CdZn7S8 (F-43m), S migration by the interstitial mechanism, path: the easiest / ML-r2SCAN on a learned potential's paths / migration barrier 0.5 eV
cesium copper mercury oxide (Cs4Cu2HgO4) (C2/m), migration of the Cs interstitial, ion charge: 2, path: the easiest / ML-r2SCAN on a learned potential's paths / migration barrier 0.3 eV
Au4C3 (P3221), Au migration by the vacancy mechanism, charge: 3, path: the easiest / ML-r2SCAN on a learned potential's paths / migration barrier 0.6 eV
CsBiSiO4 (Cc), Si vacancy hopping, ion charge: 3, path: the easiest / ML-HSE06 on a learned potential's paths / migration barrier 1.9 eV
BaRaCa2As4P4O24 (P-1), P vacancy hopping, ion charge: 3, path: the easiest / ML-r2SCAN on a learned potential's paths / migration barrier 2.1 eV
bismuth orthoborate (Cc), Bi vacancy hopping, ion charge: 2, path: the easiest / ML-r2SCAN on a learned potential's paths / migration barrier 2.0 eV
Cd8Te2MoSe8 (R3), Cd migration by the interstitial mechanism, charge: 2, path: the easiest / ML-HSE06 on a learned potential's paths / migration barrier 0.4 eV
Co4SeBr6 (P63mc), Co migration by the interstitial mechanism, charge: 2, path: the easiest / ML-r2SCAN+rVV10 on a learned potential's paths / migration barrier 0.9 eV
BaLaO2Cl (P4mm), O vacancy hopping, ion charge: -2, path: the easiest / ML-r2SCAN+U on a learned potential's paths / migration barrier 0.6 eV
Ge2CuSn8 (P4/mmm), migration of the Sn interstitial, path: the easiest / ML-r2SCAN on a learned potential's paths / migration barrier 0.2 eV
Cs3CdHg3GeF15 (Fmmm), F migration by the interstitial mechanism, charge: -1, path: the easiest / ML-r2SCAN on a learned potential's paths / migration barrier 0.4 eV
titanium mercury oxide (TiHgO3) (Cm), O vacancy hopping, path: the easiest / ML-r2SCAN on a learned potential's paths / migration barrier 0.6 eV